compound, space group, theory, plasmonic figure of merit −ε′/ε″ at 633 nm
RhPt2Au, "R-3m, No. 166", ML-r²SCAN, 0.80
Sc2Cu3Au, "Pnc2, No. 30", ML-r²SCAN, 0.19
Mg2Au3Zn2, Cmcm, ML-r²SCAN, 1.51
Sc3Au2In2, "Immm, No. 71", ML-r²SCAN, 0.14
MoRh4Pt4, P1, ML-r²SCAN, 0.62
Ir2Be2Zn, "P4/mbm, No. 127", ML-r²SCAN, 0.14
Y3PdZn8, "R3m, No. 160", ML-r²SCAN, 0.40
Ca3SiTh8, "R3m, No. 160", ML-r²SCAN, 0.53
Mn2Nb3CoPdAu2, "C2/m, No. 12", ML-r²SCAN, 0.03
SrPd, "Pnma, No. 62", ML-r²SCAN, 0.15
Zn4Ni3Ru, "P4/mmm, No. 123", ML-r²SCAN, 0.38
Zr12Ti6V3Ni4Pt2, "P-3m1, No. 164", ML-r²SCAN, 0.11
LaMg6Pd6, "Immm, No. 71", ML-r²SCAN, 0.81
Sn4As3Ga, "P4/mmm, No. 123", ML-r²SCAN, 0.64
La4Bi4SO, "P-3, No. 147", ML-r²SCAN, 0.01
Mg2Ag5B2Te4Se4, F-43m, ML-r²SCAN, 0.00
Tm6Cu16Ta7, "P-6m2, No. 187", ML-r²SCAN, 0.27
Y4Ni4Ga, "C2/m, No. 12", ML-r²SCAN, 0.21
Zr4ZnC2Bi, "P-6m2, No. 187", ML-r²SCAN, 0.22
Sr2IrGa8, "P4/mmm, No. 123", ML-r²SCAN, 0.64
ScTiRuRh, "P4mm, No. 99", ML-r²SCAN, 0.02
BaIrSn3, "I4mm, No. 107", ML-r²SCAN, 0.14
Ho12U4VIn3Ir4, "F-43m, No. 216", ML-r²SCAN, 0.03
Ir7Sn, "Fm-3m, No. 225", ML-r²SCAN, 0.34